# Neural-network predictions for real and hypothetical materials (not simulated directly)

| Crystal | Symmetry | System | Method | Remark | Result |
|---|---|---|---|---|---|
| Co4 Ge1 Hg1 W2 Zr5 | P4/mmm | - | ML-r2SCAN | - | bulk modulus 148 GPa |
| Au3 Mg1 Zn2 | Cmmm | - | ML-HSE06 | - | estimated band gap 0.00 eV |
| Na2Cu(SeO4)2·2H2O | P21/c | (010) surface, from the bulk band edges | ML-r2SCAN | - | ionization energy 6.80 eV |
| Cu1 Li1 Pd2 | Fm-3m | - | ML-r2SCAN | - | estimated band gap 0.00 eV |
| Ni1 Pd2 Pt1 Sn4 Zr4 | C2/m | - | ML-r2SCAN | - | shear modulus 60 GPa |
| Ag1 Bi2 Li1 Pt2 S6 (1 0 0) | C2 | - | ML-r2SCAN | - | ionization energy 4.80 eV |
| As2 Be4 P3 Rb1 Te3 (1 0 0) | P-1 | - | ML-r2SCAN | - | ionization energy 4.21 eV |
| amorphous SiO2/HfO2 gate stack with 75% Y–25% Al oxide dipole layer | - | - | ML-r2SCAN | a learned potential made the glass; this method failed a lab check; the HfO2 is largely crystalline | threshold shift -0.288 V |
| Ag17As38S45 glass | - | - | ML-r2SCAN+rVV10 | a learned potential made the glass | Young's modulus 29.2 GPa |
| V2O5(001) covered by fcc Co(100) | - | - | ML-r2SCAN+rVV10 with HSE06 band edges | this method failed a lab check | electron barrier 0.31 eV |
| Rh(111) on WO3(001) (monoclinic tungsten trioxide structure) | - | - | ML-r2SCAN+rVV10 with HSE06 band edges | - | electron barrier 0.29 eV |
| Mo3Sn on an amorphous HfO2 substrate, with 7 interfacial O atoms per nm² | - | - | ML-r2SCAN | a learned potential made the glass; this method failed a lab check | effective work function 4.59 eV |
| calcium plumbate (Ca2PbO4) | C2/c | O self-interstitial (O_i) | ML-HSE06 | further charges may be stable | transition level above valence band (0/-1) 2.23 eV |
| Be2 Mg1 Te5 Zn2 | C2 | - | ML-DD-RSH-CAM with spin-orbit coupling | - | estimated band gap 2.94 eV |
| SrMg2Sb2(10-11) grown on InSe(0001) [P-6m2] | - | - | ML-r2SCAN+rVV10 with HSE06 band edges | - | valence offset (film less substrate) 1.46 eV |
| F1 Mg1 O4 P1 Sr1 | C2/c | T = 300 K | ML-r2SCAN | - | isotopically pure lattice thermal conductivity 1.76 W/(m K) |
| Ag1 Mn4 Se8 Zn1 | F-43m | - | ML-HSE06 | - | estimated band gap 0.00 eV |
| Ge19As29Te52 glass | - | - | ML-r2SCAN+rVV10 | a learned potential made the glass | formation energy 0.08 eV/atom |
| amorphous SiO2/HfO2 gate stack with 50% P–50% V oxide dipole layer | - | - | ML-r2SCAN | a learned potential made the glass; this method failed a lab check; the HfO2 is largely crystalline | threshold shift -0.387 V |
| Pu1 Rh2 Sn2 Yb1 | C2/m | - | ML-r2SCAN | - | plasma frequency 1.88 eV |
| RbCaLaCl6 | P-31c | - | ML-r2SCAN+rVV10 | - | hole mass 10.2 m_e |
| Ge45As34Se21 glass | - | - | ML-HSE06 | a learned potential made the glass | estimated gap without tail states 1.56 eV |
| W2SN | P-6m2 | (0001) surface | ML-r2SCAN | - | work function 5.58 eV |
| In3GaAs4 | P-43m | interstitial As | ML-r2SCAN with HSE06 band edges | further charges may be stable | transition level above valence band (0/-1) 0.78 eV |
| NbGe2(10-10) grown on PdSb2(100) | - | - | ML-r2SCAN+rVV10 | this method failed a lab check | work of separation 1.83 J/m² |
| crystalline Zr3NbN4 on an amorphous ZrO2 substrate | - | - | ML-r2SCAN | a learned potential made the glass | unrelaxed work of separation 2.55 J/m² |
| F6 Pb1 Sn1 (0 0 1) | Cmme | from the bulk band edges | ML-HSE06 | - | ionization energy 8.52 eV |
| Ag5 Se1 Tl1 | P4/nmm | - | ML-r2SCAN | - | formation energy -0.06 eV per atom |
| Ba3Ca2As2Se3O18 | Pnma | - | ML-r2SCAN | - | static dielectric constant 9.2 |
| Pd1 Rb2 Se2 (0 0 1) | Immm | from the bulk band edges | ML-HSE06 | - | ionization energy 2.50 eV |
| Sc15 Si14 U1 | Pmmm | - | ML-r2SCAN | - | estimated band gap 0.00 eV |
| Ag2 Hg1 S2 Si1 Te2 | C2 | - | ML-r2SCAN | - | static dielectric constant 15.6 |